{"compound": "a-Ga6Se87S7 (at.%)", "method": "ML-hybrid DFT (HSE06)", "remark": "a learned potential made the glass", "estimated band gap E_g excluding band-tail states [eV]": 2.08}
{"compound": "a-Ge12As34Se54 (at.%)", "method": "ML-hybrid DFT (HSE06)", "remark": "a learned potential made the glass", "estimated band gap E_g excluding band-tail states [eV]": 2.19}
{"compound": "a-As13Se80S7 (at.%)", "method": "ML-r2SCAN+D3", "remark": "a learned potential made the glass", "estimated band gap E_g excluding band-tail states [eV]": 1.63}
{"compound": "a-Ge19Si19Te62 (at.%)", "method": "ML-r2SCAN+D3", "remark": "a learned potential made the glass", "estimated band gap E_g excluding band-tail states [eV]": 1.11}
{"compound": "amorphous Si49Ti31Al20 oxynitride with 15% N", "method": "ML-DFT (r2SCAN)", "remark": "a learned potential made the glass", "estimated band gap (tail states included) [eV]": 2.30}
{"compound": "amorphous Al70Si24La6 oxide", "method": "ML-DFT (r2SCAN)", "remark": "a learned potential made the glass", "estimated band gap (tail states included) [eV]": 4.24}
{"compound": "a-Si21Te79 (at.%)", "method": "ML-r2SCAN+D3", "remark": "a learned potential made the glass", "estimated band gap E_g excluding band-tail states [eV]": 1.15}
{"compound": "amorphous As18Sb14Te68", "method": "ML-r2SCAN+D3", "remark": "a learned potential made the glass", "estimated band gap E_g excluding band-tail states [eV]": 0.90}
{"compound": "a-(MgO)0.675(Al2O3)0.252(Sc2O3)0.073", "method": "ML-hybrid DFT (HSE06)", "remark": "a learned potential made the glass", "estimated band gap (tail states included) [eV]": 4.79}
{"compound": "amorphous As42La5S53", "method": "ML-r2SCAN+D3", "remark": "a learned potential made the glass", "estimated band gap E_g excluding band-tail states [eV]": 1.92}
{"compound": "a-Si0.49Sc0.27Ta0.24O1.47N0.34", "method": "ML-DFT (r2SCAN)", "remark": "a learned potential made the glass", "estimated band gap (tail states included) [eV]": 3.09}
{"compound": "a-Si9As11S80 (at.%)", "method": "ML-hybrid DFT (HSE06)", "remark": "a learned potential made the glass", "estimated band gap E_g excluding band-tail states [eV]": 3.14}
{"compound": "a-Ge8As35Se26S31 (at.%)", "method": "ML-r2SCAN+D3", "remark": "a learned potential made the glass", "estimated band gap E_g excluding band-tail states [eV]": 1.91}
{"compound": "a-(Al2O3)0.394(GeO2)0.425(Y2O3)0.181", "method": "ML-DFT (r2SCAN)", "remark": "a learned potential made the glass", "estimated band gap (tail states included) [eV]": 4.00}
{"compound": "a-Si15As36S49 (at.%)", "method": "ML-hybrid DFT (HSE06)", "remark": "a learned potential made the glass", "estimated band gap E_g excluding band-tail states [eV]": 2.67}
{"compound": "amorphous Si88Y12 oxide", "method": "ML-DFT (r2SCAN)", "remark": "a learned potential made the glass", "estimated band gap (tail states included) [eV]": 4.96}
{"compound": "a-(SiO2)0.63(Al2O3)0.274(La2O3)0.096", "method": "ML-hybrid DFT (HSE06)", "remark": "a learned potential made the glass", "estimated band gap (tail states included) [eV]": 5.60}
{"compound": "a-Ta0.49Si0.45Ti0.06O1.29N0.64", "method": "ML-hybrid DFT (HSE06)", "remark": "a learned potential made the glass", "estimated band gap (tail states included) [eV]": 3.18}
{"compound": "amorphous Al oxynitride with 37% N", "method": "ML-DFT (r2SCAN)", "remark": "a learned potential made the glass", "estimated band gap (tail states included) [eV]": 2.91}
{"compound": "a-(SiO2)0.857(Ta2O5)0.109(Al2O3)0.034", "method": "ML-DFT (r2SCAN)", "remark": "a learned potential made the glass", "estimated band gap (tail states included) [eV]": 4.00}
{"compound": "amorphous Si91Ti9 oxynitride with 12% N", "method": "ML-hybrid DFT (HSE06)", "remark": "a learned potential made the glass", "estimated band gap (tail states included) [eV]": 3.72}
{"compound": "a-Ga4Ge28S68 (at.%)", "method": "ML-hybrid DFT (HSE06)", "remark": "a learned potential made the glass", "estimated band gap E_g excluding band-tail states [eV]": 2.97}
{"compound": "a-Al20Ge30As25S25 (at.%)", "method": "ML-r2SCAN+D3", "remark": "a learned potential made the glass", "estimated band gap E_g excluding band-tail states [eV]": 1.71}
{"compound": "a-Al0.45Si0.29La0.26O1.46N0.13", "method": "ML-hybrid DFT (HSE06)", "remark": "a learned potential made the glass", "estimated band gap (tail states included) [eV]": 4.78}
{"compound": "a-Si0.66Ta0.34O1.25N0.61", "method": "ML-DFT (r2SCAN)", "remark": "a learned potential made the glass", "estimated band gap (tail states included) [eV]": 2.41}
{"compound": "a-Si0.68Ca0.19La0.13O0.93N0.54", "method": "ML-DFT (r2SCAN)", "remark": "a learned potential made the glass", "estimated band gap (tail states included) [eV]": 3.32}
{"compound": "amorphous Ge60Sb28Al12 oxynitride with 5% N", "method": "ML-hybrid DFT (HSE06)", "remark": "a learned potential made the glass", "estimated band gap (tail states included) [eV]": 3.90}
{"compound": "a-Sb25Te65Se10 (at.%)", "method": "ML-hybrid DFT (HSE06)", "remark": "a learned potential made the glass", "estimated band gap E_g excluding band-tail states [eV]": 1.15}
{"compound": "a-Si0.57Mg0.43O1.1N0.31", "method": "ML-hybrid DFT (HSE06)", "remark": "a learned potential made the glass", "estimated band gap (tail states included) [eV]": 4.39}
{"compound": "amorphous Sb82Ta11Sr7 oxide", "method": "ML-hybrid DFT (HSE06)", "remark": "a learned potential made the glass", "estimated band gap (tail states included) [eV]": 3.65}
{"compound": "a-(Ta2O5)0.379(GeO2)0.621", "method": "ML-hybrid DFT (HSE06)", "remark": "a learned potential made the glass", "estimated band gap (tail states included) [eV]": 4.81}
{"compound": "a-(Sc2O3)0.296(SiO2)0.519(Y2O3)0.185", "method": "ML-DFT (r2SCAN)", "remark": "a learned potential made the glass", "estimated band gap (tail states included) [eV]": 4.36}